- tetragonal Mn2AgSbTe4 (I-42m): ML-r2SCAN meta-GGA average linear thermal expansion coefficient at 300 K 6.1 ×10⁻⁶ K⁻¹
- tetragonal CuEu2O4 (I4/mmm): ML-r2SCAN meta-GGA average linear thermal expansion coefficient at 300 K 10.6 ×10⁻⁶ K⁻¹